Predictions of a model fitted to DFT for materials that may not exist (not simulated directly):

Y₇B₃ (space group R3̄m, rhombohedral), B vacancy diffusion, path: the easiest by ML-r2SCAN on a learned potential's paths → migration barrier 1.90 eV
SrSc2Ta2O9 (space group Cmc21), Sr migration by the vacancy mechanism, charge: 2, path: the easiest by ML-HSE06 on a learned potential's paths → migration barrier 3.83 eV
Cu₅GaO₃S (space group P1̄, triclinic), S vacancy diffusion, ion charge: 2, path: the easiest by ML-HSE06 on a learned potential's paths → migration barrier 0.91 eV
Pd₄Si₁₃ (space group C2/m, monoclinic), Siᵢ migration, path: the easiest by ML-r2SCAN on a learned potential's paths → migration barrier 0.62 eV
Y₄MgSm₃O₁₂ (space group P1̄, triclinic), O vacancy diffusion, path: the easiest by ML-r2SCAN on a learned potential's paths → migration barrier 0.88 eV
BaWSe₃ (space group Pm3̄m, cubic), Se vacancy diffusion, path: the easiest by ML-r2SCAN on a learned potential's paths → migration barrier 0.78 eV
scheelite RaMoO₄, Ra vacancy diffusion, ion charge: 2, path: the easiest by ML-r2SCAN on a learned potential's paths → migration barrier 1.58 eV
ZrBi₂S₆ (space group Pca2₁, orthorhombic), S vacancy diffusion, path: the easiest by ML-HSE06 on a learned potential's paths → migration barrier 0.77 eV
Tl2Zr2O7 (space group P-1), Tl migration by the vacancy mechanism, charge: 1, path: the easiest by ML-HSE06 on a learned potential's paths → migration barrier 1.39 eV
SbBi (space group F4̄3m, cubic), Sb vacancy diffusion, ion charge: 3, path: the easiest by ML-r2SCAN on a learned potential's paths → migration barrier 0.84 eV
LaTi₃N₅ (space group P2₁2₁2₁, orthorhombic), La vacancy diffusion, ion charge: 3, path: the easiest by ML-HSE06 on a learned potential's paths → migration barrier 2.49 eV
Ba₄GeS₅ (space group I4, tetragonal), S vacancy diffusion, ion charge: -2, path: the easiest by ML-HSE06 on a learned potential's paths → migration barrier 0.92 eV